Output of a DFT surrogate for known or invented materials:

| compound | symmetry | case | method | remark | result |
|---|---|---|---|---|---|
| Ca2LaNbO6 | Pc | Cr at the Nb position | ML-HSE06 | further charges may be stable | transition level above valence band (+1/0) 1.0 eV |
| Li2Al2SeS3 | C2 | P at the S position | ML-r2SCAN with HSE06 band edges | further charges may be stable | transition level above valence band (0/-1) 1.9 eV |
| melt-quenched amorphous germanium-sulfur (24 at.% Ge and 76 at.% S) | - | - | ML-r2SCAN+rVV10 | a learned potential made the glass | density 2.5 g/cm³ |
| CoPdS2 | R-3m | S vacancy hopping, path: the easiest | ML-r2SCAN+U on a learned potential's paths | - | migration barrier 2.2 eV |
| Ac2Ru2O7 | Fd-3m | (Ac_Ru + Ru_Ac) defect complex, charge: 0 | ML-r2SCAN | - | energy to exchange two nearby atoms 3.4 eV |
| cubic Cs2GeF6 (110)/cubic Mg2Ge (110) heterointerface | - | - | ML-r2SCAN+rVV10 with HSE06 band edges | - | valence offset (film less substrate) -7.2 eV |
| ZnSi2Bi2 | P1 | (Bi_Zn + Zn_Bi) defect complex, charge: 0 | ML-r2SCAN+rVV10 | - | energy to exchange two nearby atoms 1.3 eV |
| (130)-oriented Bi3InO6 surface | Cmc2_1 | from the bulk band edges | ML-HSE06 | - | ionization potential 5.9 eV |